Neither calculated nor measured, every value below is a machine-learned model's estimate of what the named method would find. Some random noise has been added.

With the surrogate HSE06 functional, the binding energy (positive if they attract) (between neutral defects) for Nb on Ge's site next to interstitial F in zinc-blende SiGe (F-43m, an ordered alloy) works out to 2.1 eV.
For the interstitial-to-cluster binding energy for the complex formed when C at an interstitial site joins a single Te4V defect in diamond cubic Si (Fd$\bar{3}$m, cubic) (remark: all defects neutral), the surrogate HSE06 value is about 0.7 eV.
Evaluating the trapping energy (energy released when the neutral cluster binds one more neutral interstitial) for N at an interstitial site trapped by the vacancy-centred As4V cluster in diamond cubic silicon (Fd-3m) with surrogate HSE06 gives 0.4 eV.
The surrogate HSE06 prediction for the association energy for neutral defects (positive means attraction) of Agᵢ–Liᵢ in zinc-blende Si₀.₅Ge₀.₅ (an ordered alloy) is 0.44 eV.
The short answer is that the surrogate HSE06 complex binding energy (positive if bound) for neutral pair from neutral constituents for the complex formed by a Ba substitutional on Si and a Cd substitutional on Si (Ba_Si–Cd_Si) in zinc-blende Si0.5Ge0.5 (an ordered alloy) is 1.3 eV.
Next is a vacancy of Ge next to interstitial Mn in diamond-cubic Ge (Fd-3m), where surrogate HSE06 puts the binding energy E_b (positive = bound) for neutral defects at 3.5 eV.
In this work, the Eb (neutral pair from neutral constituents, energy cost of separating the pair) for a S_{Ge}-F_{i} pair in zinc-blende Si0.5Ge0.5 (alloy with ordered site occupancy) at the surrogate HSE06 level is about 2.6 eV.
Surrogate HSE06 binding energy (positive if they attract) (between neutral defects) for Cu on Si's site next to Nb on Ge's site in zinc-blende SiGe (F-43m, an ordered alloy): 1.6 eV.
The short answer is that the surrogate HSE06 trap binding energy (last interstitial only, all species neutral, positive if trapped) for the S interstitial attached to the Zn3V cluster in germanium is 5.0 eV.
